Estimates, from a fitted model

For each compound: ML-estimated band-gap energy [eV]; ML-estimated formation enthalpy [eV/at.]; ML-estimated bulk modulus K [gigapascals]; ML-estimated Debye temperature [kelvin]
CsIn0.96Yb0.04Te2 | 1.75 -0.85 14.2 120
GaSbTe0.006 | 0.70 -0.22 56 270
TiGd2ZnSe4.2S1.8 | 0.69 -1.62 63 250
Cu0.735Al0.71Bi0.285S1.84Te0.16 | 1.41 -0.80 56 280
Na2LiBO3 | 5.50 -2.33 57 510
GdZn3As3 | 0.53 -0.64 63 280
Cd3KPS6 | 2.97 -0.79 32.9 220
Mg0.2Mn0.8SiN2 | 3.75 -1.09 185 700